Estimated by a model fitted to DFT

## 4H-SiC (P6_3mc, no. 186), diffusion of C-site Hf via C vacancies, -1 charge state
ML-predicted DFT (r2SCAN) results
migration barrier: 4.24 eV

## ZrHfO4 (Pc, no. 7), defect pair of a Mn dopant on a Hf site and a Ca dopant on a Hf site, alloy in an ordered configuration
surrogate hybrid DFT (HSE06) results
pairing energy (Ca(Hf)⁰ + Mn(Hf)⁺² -> (Ca(Hf)–Mn(Hf))⁺², positive = bound): 0.47 eV

## AlN, defect pair of a Ni interstitial defect and a H interstitial defect
ML-hybrid DFT (HSE06) results
pairing energy (neutral defects, positive = bound): 1.52 eV

## GaSb (F-43m), Ca migration by the vacancy mechanism, zinc-blende, on Ga's site, paired with a vacancy of Ga, charge +2
estimated DFT (r2SCAN) results
migration barrier: 1.79 eV